Estimated by a model fitted to DFT

Q: What does surrogate HSE06 hybrid DFT give for the Ta<sub>In</sub>–In<sub>O</sub> complex in bixbyite In<sub>2</sub>O<sub>3</sub> (Ia-3, #206)?
A: The binding energy (positive if they attract) (In_O(-1) + Ta_In(+2) → In_O–Ta_In(+1)) is 1.62 eV.

Q: What does estimated HSE06 hybrid DFT give for the V<sub>Si</sub>–P<sub>O</sub> complex in alpha-quartz O<sub>2</sub>Si (remark: shallow levels aren't counted)?
A: The transition level above valence band (-1/-3) is 5.97 eV.

Q: What does surrogate r2SCAN meta-GGA give for V<sub>C</sub>-mediated Ti<sub>C</sub> diffusion in 3C-CSi (1- charge state)?
A: The migration barrier is 5.12 eV.

Q: What does ML-predicted HSE06 hybrid DFT give for the Zr<sub>La</sub>–F<sub>O</sub> complex in hexagonal La<sub>2</sub>O<sub>3</sub> (P-3m1, #164) (remark: shallow levels aren't counted)?
A: The transition level below conduction band (0/-2) is 0.28 eV.

Task: estimate the ML-predicted HSE06 hybrid DFT result for the Cl<sub>i</sub>–Be<sub>Al</sub> complex in 2H-AlN (remark: shallow levels aren't counted).
Answer: transition level above valence band (-1/-2) 4.12 eV

Task: estimate the ML-estimated HSE06 hybrid DFT result for the Li<sub>i</sub>–O<sub>S</sub> complex in 2H-S<sub>2</sub>W (P6<sub>3</sub>/mmc, #194).
Answer: binding energy (positive if they attract) (between neutral defects) 0.06 eV

Q: What does ML-estimated HSE06 hybrid DFT give for the O<sub>i</sub>–F<sub>O</sub> complex in sinoite (N<sub>2</sub>OSi<sub>2</sub>)?
A: The binding energy (positive if they attract) (F_O(+1) + O_i(-2) → F_O–O_i(-1)) is 4.27 eV.

Task: estimate the ML-HSE06 hybrid DFT result for the Sn<sub>C</sub>–Re<sub>C</sub> complex in diamond (C).
Answer: binding energy (positive if they attract) (Fermi level at mid-gap) -0.27 eV

Q: What does ML-HSE06 hybrid DFT give for the Cu<sub>i</sub>–Al<sub>Zn</sub> complex in zinc-blende TeZn?
A: The binding energy (positive if they attract) (between neutral defects) is 1.1 eV.

Q: What does ML-predicted HSE06 hybrid DFT give for the I<sub>O</sub>–F<sub>O</sub> complex in monoclinic O<sub>2</sub>Zr (remark: shallow levels aren't counted)?
A: The transition level above valence band (-1/-2) is 5.16 eV.

Task: estimate the estimated r2SCAN meta-GGA result for Br migration by the interstitial mechanism in YF3 (Pnma) (orthorhombic, charge +1).
Answer: migration barrier 0.88 eV

Task: estimate the ML-predicted HSE06 hybrid DFT result for the Nb<sub>Zn</sub>–Ga<sub>O</sub> complex in wurtzite OZn (P6<sub>3</sub>mc, #186) (remark: shallow levels aren't counted).
Answer: transition level above valence band (+6/+5) 0.05 eV

Task: estimate the ML-r2SCAN meta-GGA result for Fe migration by the interstitial mechanism in Y3Al5O12 (Ia-3d) (garnet, charge +2).
Answer: migration barrier 0.78 eV

Task: estimate the estimated HSE06 hybrid DFT result for the Cr<sub>i</sub>–Se<sub>Si</sub> complex in Si-I.
Answer: binding energy (positive if they attract) (Se_Si(+1) + Cr_i(+1) → Se_Si–Cr_i(+2)) 0.2 eV

Q: What does ML-estimated HSE06 hybrid DFT give for the Mn<sub>i</sub>–I<sub>O</sub> complex in HfO<sub>4</sub>Zr (Pc, #7) (ordered mixed crystal) (remark: shallow levels aren't counted)?
A: The transition level above valence band (+3/+2) is 2.47 eV.

Q: What does ML-r2SCAN meta-GGA give for Se migration by the interstitial mechanism in CaF2 (Fm-3m) (fluorite-type, charge +1)?
A: The migration barrier is 1.14 eV.